Values estimated by a neural network for materials that may not exist (not calculations).

crystal & method & Schottky barrier Φ$_{n}$ [eV] \\
\hline
Co(0001) coating on HfGeO$_{4}$(112) & ML-r²SCAN+rVV10 with HSE06 band edges & 2.81 \\